ML-r2SCAN meta-GGA gives the neutral point defect V<sub>Tb</sub> in Tb<sub>28</sub>Be<sub>3</sub>BS<sub>21</sub>N<sub>17</sub> [No. 4] (Tb-rich) a formation energy of 7.12 eV.